Approximate values from a learned model for real and hypothetical materials

According to ML-r2SCAN, La3Zn2BPd6 (C2/m) has a predicted energy gap of 0.00 eV.